Estimates for ideal, clean interfaces

estimated r²SCAN+rVV10 predicts that PdGe(011) on a TaB$_2$(0001) substrate has a work of separation of 3.3 J/m2.
estimated r²SCAN+rVV10 gives MgPd(110) on a LiGa(111) substrate a work of separation of 1.33 J/m2.
estimated r²SCAN+rVV10 predicts that Ir(001)/W$_2$C(111) (remark: this method has passed no lab check, and failed one on pairs that react) has a work of separation of 4.82 J/m2.
estimated r²SCAN+rVV10 predicts that YSi(010) on a Sr$_2$Ta$_2$O$_7$(010) substrate (remark: this method failed a lab check: work of separation) has a work of separation of 1.51 J/m2.
estimated r²SCAN+rVV10 gives Ti$_5$Si$_3$(10$\bar{1}$0) on a Cs(110) substrate a work of separation of 0.98 J/m2.
estimated r²SCAN+rVV10 gives Pm-3m Fe4N(100) on Pnma PdGe(011) a work of separation of 3.21 J/m2.
estimated r²SCAN+rVV10 gives Nb$_3$Se$_4$(10$\bar{1}$0) on a TaNi$_2$(112) substrate a work of separation of 2.12 J/m2.
estimated r²SCAN+rVV10 gives Fm-3m DyH2(111) on Pm-3m HoTl(100) a work of separation of 1.72 J/m2.
estimated r²SCAN+rVV10 predicts that Pbcn Mo2C(010) on Cmcm Zr3AlN(010) has a work of separation of 4.31 J/m2.
estimated r²SCAN+rVV10 gives I4/mmm TiAl3(001) on P63/mmc Nb4AlC3(0001) a work of separation of 4.55 J/m2.
estimated r²SCAN+rVV10 gives β-Co(111) on a Hf$_3$Si$_2$(100) substrate a work of separation of 3.7 J/m2.
estimated r²SCAN+rVV10 predicts that ZrRh$_3$(100) on a BaWO$_4$(001) substrate (remark: this method failed a lab check: work of separation) has a work of separation of 1.57 J/m2.
estimated r²SCAN+rVV10 predicts that Hf$_2$Si(211) on a TiTc(110) substrate has a work of separation of 4.6 J/m2.
estimated r²SCAN+rVV10 gives LiPb(10$\bar{1}$1) on a HoTl(111) substrate a work of separation of 1.5 J/m2.
estimated r²SCAN+rVV10 predicts that Fm-3m Au(111) on P-3m1 CaMg2As2(0001) (remark: this method failed a lab check: work of separation) has a work of separation of 1.42 J/m2.
estimated r²SCAN+rVV10 gives VH$_2$(110) on an Yb(110) substrate a work of separation of 1.75 J/m2.